Surrogate-model predictions

Within ML-r2SCAN+rVV10, tetragonal CsN3 (101) with an orthorhombic Ni3B (010) overlayer (remark: this method failed a lab check: work of separation) is found to have an ideal work of separation (W_sep) of 0.83 J m⁻².